compound & symmetry & method & dip reflectance [%] \\
\hline
Y2Si4Ag3Ge2Rh4 & P21/m & ML-r2SCAN meta-GGA & 42.4 \\
tetragonal ZrRu$_{2}$Si$_{2}$ & I4/mmm & ML-r2SCAN meta-GGA & 41.2 \\
monoclinic Zr$_{3}$Ni$_{2}$Sc$_{4}$ & C2/m & ML-r2SCAN meta-GGA & 48.8 \\
hexagonal Hf$_{6}$VFe$_{2}$Mo$_{7}$Ru$_{4}$ & P$\bar{6}$m2 & ML-r2SCAN meta-GGA & 55.9 \\
monoclinic Ca$_{3}$La$_{6}$Ir$_{6}$PdAu$_{2}$ & Cm & ML-r2SCAN meta-GGA & 45.4 \\
monoclinic InSn$_{4}$Bi & C2/m & ML-r²SCAN+rVV10 & 78.2 \\
tetragonal Sc$_{2}$NbSn & P4/mmm & ML-r2SCAN meta-GGA & 46.7 \\
Sc3WC3 & Cmcm & ML-r2SCAN meta-GGA & 35.6 \\